Surrogate-model predictions

ML-predicted HSE06 hybrid DFT gives a nearest-neighbor O_i–Ga_Ge pair in Ge a complex binding energy (Fermi energy at mid-gap, positive means attraction) of 0.12 eV. ML-predicted HSE06 hybrid DFT predicts that a nearest-neighbor Cd_Ga–B_In pair in CuAu-type InGaAs2 (compositionally ordered alloy) has a complex binding energy ((B_In-Cd_Ga)[−] formed from B_In[0] + Cd_Ga[−], positive means attraction) of 0.2 eV. surrogate HSE06 hybrid DFT gives Cu on Hf's site next to Ta on Zr's site in HfZrO4 [Pc] (an ordered alloy) a complex binding energy ((Cu_Hf-Ta_Zr)[+] formed from Cu_Hf[0] + Ta_Zr[+], positive means attraction) of 0.29 eV. ML-estimated HSE06 hybrid DFT gives a nearest-neighbor Mg_Sn–Ga_Sn pair in rutile SnO2 [P4_2/mnm] a complex binding energy (neutral pair from neutral constituents, positive means attraction) of 1.05 eV. estimated HSE06 hybrid DFT predicts that a nearest-neighbor Co_i–C_Al pair in sapphire (Al2O3) has a complex binding energy ((C_Al-Co_i)[2−] formed from C_Al[3−] + Co_i[+], positive means attraction) of 4.14 eV. ML-predicted HSE06 hybrid DFT predicts that Pd interstitial migration in ZnO (q = +2) has a migration barrier of 1.08 eV. ML-estimated HSE06 hybrid DFT gives Hf on W's site next to Re on W's site in 2H-WS2 [P63/mmc] a complex binding energy ((Hf_W-Re_W)[0] formed from Hf_W[−] + Re_W[+], positive means attraction) of 0.62 eV. estimated HSE06 hybrid DFT predicts that a nearest-neighbor Sn_Ce–C_O pair in ceria (CeO2) [Fm-3m] (remark: shallow levels aren't counted) has a trap depth Ec − Et (4+/6+) of 1.89 eV. surrogate HSE06 hybrid DFT predicts that a nearest-neighbor Fe_i–Si_O pair in monoclinic Ga2O3 (remark: shallow levels aren't counted) has a trap level Et − Ev (5+/6+) of 1.46 eV. ML-HSE06 hybrid DFT gives a nearest-neighbor W_In–W_In pair in InGaZnO4 [P2/m] (compositionally ordered alloy) (remark: shallow levels aren't counted) a trap level Et − Ev (3+/4+) of 2.08 eV. surrogate HSE06 hybrid DFT predicts that a nearest-neighbor Cu_i–Co_i pair in h-BN has a complex binding energy ((Co_i-Cu_i)[+] formed from Co_i[+] + Cu_i[0], positive means attraction) of 0.92 eV. ML-HSE06 hybrid DFT gives a nearest-neighbor Cu_i–I_O pair in zircon-type ZrSiO4 a complex binding energy (neutral pair from neutral constituents, positive means attraction) of 1.87 eV.